Surrogate-model predictions

With surrogate r2SCAN+rVV10, we obtain for hexagonal TaSi2(10-10) on a cubic FeCo(110) substrate a work of separation of 3.98 J/m². With surrogate r2SCAN+rVV10, we obtain for P-3m1 PtSe2(0001) on P63/mmc ScAl3C3(0001) (remark: this method failed a lab check: work of separation) a work of separation of 1.36 J/m².